Within ML-r2SCAN+rVV10, Ge0.43As0.22Te0.21S0.14 glass (remark: a learned potential made the glass) is found to have a density of 4.89 g/cm³.
SrCaAsI (space group No. 160) was studied in ML-HSE06, where its predicted band gap equals 2.19 eV.
Al3TmO6 (space group No. 206) was studied in ML-HSE06 (remark: 4f levels left out), where its predicted band gap equals 6.06 eV.
Within ML-r2SCAN, Pm3GeSi5 (space group No. 22) is found to have an energy of formation of -0.62 eV per atom.